Machine-learning estimates, not calculations

C15 YPt2(110) on a cubic Ca(110) substrate / surrogate r2SCAN+rVV10 / work of separation W_sep 2.68 J/m^2